Neural-network predictions for materials that may not exist

Au4RhPd3 in Pm by ML-r2SCAN meta-GGA → plasma frequency along the direction where it is highest 4.7 eV
Y10Lu5SiSn2As6 in Pm by ML-r2SCAN meta-GGA → plasma frequency along the direction where it is highest 2.3 eV